Estimates, from a fitted model

# ML-estimated band-gap energy [electronvolts]; ML-estimated enthalpy of formation [eV per atom]; ML-estimated incompressibility [GPa]; ML-estimated characteristic Debye temperature [K]
BaTa2SeO8: 3.92 -2.65 78 317
Mn<sub>1.16</sub>SnPt<sub>0.84</sub>O<sub>4</sub>: 2.17 -1.67 159 376
Cs4EuI6 (space group R-3c): 3.18 -1.79 11.7 102
Cd<sub>3</sub>(SF)<sub>2</sub>: 2.88 -1.44 72 234
Gd(AgS)3: 1.76 -0.91 61 198
LiSi1.7Mn0.3BO6 (space group P21): 3.39 -2.82 92 661
Li<sub>0.7</sub>H<sub>0.3</sub>MgVO<sub>4</sub>: 3.38 -2.58 85 572
Co(ClO<sub>3</sub>)<sub>2</sub>: 4.61 -0.32 23.1 274
Tl<sub>0.9</sub>Cs<sub>0.1</sub>InS<sub>2</sub>: 2.32 -0.67 30.7 175
SrGeN<sub>2</sub>: 3.36 -0.79 115 402
Ba<sub>2</sub>Cu<sub>2</sub>Te<sub>1.2</sub>Se<sub>0.8</sub>P<sub>2</sub>O<sub>13</sub>: 2.93 -2.08 59 330
Ba<sub>3</sub>Sn<sub>0.7</sub>Bi<sub>2.3</sub>Se<sub>8</sub>: 0.73 -1.19 39.3 184
BaZn<sub>4</sub>Se<sub>5</sub>: 2.56 -1.14 50 242
InAg<sub>0.9</sub>H<sub>0.1</sub>O<sub>2</sub>: 2.63 -1.25 126 283
In0.56Ga0.44As (space group F-43m): 0.71 -0.33 64 272
P<sub>2</sub>SnSe<sub>3</sub>S<sub>3</sub>: 1.91 -0.28 23.1 195
Nd<sub>2</sub>CoIrO<sub>6</sub>: 0.36 -2.46 170 340
Al<sub>1.02</sub>In<sub>1.96</sub>B<sub>0.765</sub>Ga<sub>0.255</sub>P<sub>4</sub>: 1.92 -0.36 85 378
BeSnAs<sub>2</sub>: 1.20 -0.19 70 347
Na4Ni7P6Se24: 1.22 -0.43 29.0 186
PbIrO<sub>2</sub>Cl: 1.79 -1.00 81 218
SrMnH<sub>9</sub>: 2.68 -0.16 32.3 434
CuGa0.74In0.26S2: 2.09 -0.70 83 323
Si<sub>0.93</sub>Ge<sub>0.07</sub>O<sub>2</sub> (space group Amm2): 7.84 -3.06 43.1 543
Cd<sub>3</sub>AsBrO<sub>4</sub>: 3.14 -1.33 66 244
Al<sub>0.04</sub>In<sub>0.96</sub>N (space group P6<sub>3</sub>mc): 1.06 -0.14 131 393
La0.26Ga0.74N: 2.98 -0.89 156 487
Nb<sub>0.3</sub>V<sub>0.7</sub>S<sub>2</sub>: 0.51 -1.04 53 317
La(CuSe)<sub>3</sub>: 1.07 -0.93 65 239
NdP<sub>3</sub>(PbO<sub>4</sub>)<sub>3</sub>: 4.32 -2.43 72 320
TeAs<sub>1.6</sub>P<sub>0.4</sub>: 0.84 -0.03 32.0 198
FePb<sub>2</sub>(SrN)<sub>6</sub> (space group P-3): 0.64 -0.69 64 263